Estimated by a model fitted to DFT

compound	theory	remark	ideal work of separation [J m⁻²]
P42/mnm CrO2(100) on R-3c Ni3C(10-14)	surrogate r2SCAN+rVV10	-	2.47
P21/m NbSe3(001) on Fm-3m Ac(111)	surrogate r2SCAN+rVV10	-	2.08
HfW$_{2}$(111) (Fd$\bar{3}$m) on a LaMg$_{2}$(111) (Fd$\bar{3}$m) substrate	surrogate r2SCAN+rVV10	-	3.57
ZrW$_{2}$(111) (Fd$\bar{3}$m) on an YIr$_{2}$(111) (Fd$\bar{3}$m) substrate	surrogate r2SCAN+rVV10	-	6.25
NbTe$_{2}$(20$\bar{1}$) (C2/m) on a RbPrSe$_{2}$(10$\bar{1}$4) (R$\bar{3}$m) substrate	surrogate r2SCAN+rVV10	this method failed a lab check: work of separation	0.39
Mo$_{2}$B(211) (I4/mcm) on an Os(0001) (P6$_{3}$/mmc) substrate	surrogate r2SCAN+rVV10	-	5.68
BaZrO$_{3}$(100) (Pm$\bar{3}$m) on a KNbO$_{3}$(100) (Amm2) substrate	surrogate r2SCAN+rVV10	-	1.04
TiTe$_{2}$(0001) (P$\bar{3}$m1) on a LaSb(100) (Fm$\bar{3}$m) substrate	surrogate r2SCAN+rVV10	-	0.61
Ce(111)/HfGeO$_{4}$(001)	surrogate r2SCAN+rVV10	this method failed a lab check: a work of adhesion's change between two substrates	2.78
VTc(100) (Pm$\bar{3}$m) on a Zn$_{2}$V$_{2}$O$_{7}$(110) (C2/m) substrate	surrogate r2SCAN+rVV10	this method failed a lab check: work of separation	3.19
YRh$_{2}$(110) (Fd$\bar{3}$m) on a K$_{2}$S(110) (Fm$\bar{3}$m) substrate	surrogate r2SCAN+rVV10	this method failed a lab check: work of separation	1.27
NbGe$_{2}$(0001) (P6$_{2}$22) on a ZrSi$_{2}$(010) (Cmcm) substrate	surrogate r2SCAN+rVV10	-	3.2
ZrO$_{2}$(100) (Pca2$_{1}$) on a HfGeO$_{4}$(001) (I4$_{1}$/a) substrate	surrogate r2SCAN+rVV10	-	2.55
AlInP$_{2}$(112) (P$\bar{4}$m2) [zincblende (110)] on a SrZnF$_{4}$(001) (I4$_{1}$/a) substrate	surrogate r2SCAN+rVV10	-	0.95
Al(111) on LiTaO3(10−10) (lithium niobate structure)	surrogate r2SCAN+rVV10	this method failed a lab check: a work of adhesion's change between two substrates	1.13
Pnma Ni3B(010) on Pm-3m YbPd(110)	surrogate r2SCAN+rVV10	-	3.04
Ba$_{3}$SnO(100) (Pm$\bar{3}$m) on a HfSi$_{2}$(010) (Cmcm) substrate	surrogate r2SCAN+rVV10	-	1.64
Pd$_{2}$Ge(10$\bar{1}$0) (P$\bar{6}$2m) on a ZrNi$_{3}$(10$\bar{1}$0) (P6$_{3}$/mmc) substrate	surrogate r2SCAN+rVV10	-	3.53
Sr$_{2}$Nb$_{2}$O$_{7}$(010) (Cmc2$_{1}$) on a TmOI(001) (P4/nmm) substrate	surrogate r2SCAN+rVV10	-	0.3
NbGa$_{3}$(112) (I4/mmm) on a LuRh$_{2}$(110) (Fd$\bar{3}$m) substrate	surrogate r2SCAN+rVV10	-	3.43
P63/mmc Dy(0001) on Cmcm Hf3AlN(021)	surrogate r2SCAN+rVV10	-	3.06
Co$_{2}$FeAl(111) (Fm$\bar{3}$m) on a LaS(100) (Fm$\bar{3}$m) substrate	surrogate r2SCAN+rVV10	-	2.05
Pd(111)/corundum-structured Ga$_{2}$O$_{3}$(0001)	surrogate r2SCAN+rVV10	this method failed a lab check: a work of adhesion's change between two substrates	1.45
Im-3m K(100) on Pm-3m AuZn(110)	surrogate r2SCAN+rVV10	-	1.08
YNi$_{2}$(100) (Fd$\bar{3}$m) on a BaSe$_{3}$(001) (P$\bar{4}$2$_{1}$m) substrate	surrogate r2SCAN+rVV10	this method failed a lab check: work of separation	3.71
Bi(0001) on MoC(10−10) (tungsten carbide structure)	surrogate r2SCAN+rVV10	this method has passed no lab check, and failed one on pairs that react	0.89
Ta$_{3}$AlC$_{2}$(0001) (P6$_{3}$/mmc) on a LaZn$_{5}$(0001) (P6/mmm) substrate	surrogate r2SCAN+rVV10	-	4.09
P21/c MoO2(100) on Pnma NdGaO3(110)	surrogate r2SCAN+rVV10	this method failed a lab check: work of separation	1.85
P63/mcm Zr5Al3C(0001) on I222 Ag2BaSnS4(100)	surrogate r2SCAN+rVV10	this method failed a lab check: work of separation	2.46
Ba$_{2}$ZnN$_{2}$(001) (I4/mmm) on a SiS$_{2}$(010) (Ibam) substrate	surrogate r2SCAN+rVV10	-	0.38
Ba$_{3}$SnO(110) (Pm$\bar{3}$m) on a BeTe(110) (F$\bar{4}$3m) substrate	surrogate r2SCAN+rVV10	this method failed a lab check: work of separation	0.63
P63/mmc Mg(0001) on R-3c Zr3O(0001)	surrogate r2SCAN+rVV10	-	2.52